Approximate values: calculated results with some random noise added.

The approximate DFT-r2SCAN ΔE relative to the closest pair (lowest found, q = -1, d = 4.37 Å) for the Li-O pair (Li_Al–O_N) in AlN is 1.03 eV.
Entry for the Ge-N pair (Ge_Al–N_O) in α-Al2O3 (#167): approximate DFT-r2SCAN ΔE relative to the closest pair (lowest found, q = 0, d = 3.43 Å) = 1.1 eV.
For the ΔE relative to the closest pair (lowest found, q = 0, d = 5.67 Å) for the Si-Zn pair (Si_Ga–Zn_Ga) in GaAs, the approximate DFT-r2SCAN value is about 0.15 eV.
When the Al-Sn pair (Al_Ga–Sn_In) in InGaZnO4 (#10, an ordered alloy) is treated with approximate DFT-r2SCAN, the ΔE relative to the closest pair (lowest found, q = +1, d = 4.91 Å) is about -0.1 eV.
Checked the approximate DFT-r2SCAN ΔE relative to the closest pair (lowest found, q = 0, d = 3.61 Å) for the Be-C pair (Be_B–C_B) in BN (#216) and got 0.23 eV.
For the ΔE relative to the closest pair (lowest found, q = +2, d = 3.74 Å) of S on N's site next to Si on Ga's site in wurtzite GaN (P63mc), approximate DFT-r2SCAN yields -0.34 eV.
The ΔE relative to the closest pair (lowest found, q = 0, d = 4.56 Å) obtained with approximate DFT-r2SCAN for the F-N pair (F_O–N_O) in hexagonal La2O3 (#164) is -0.06 eV.
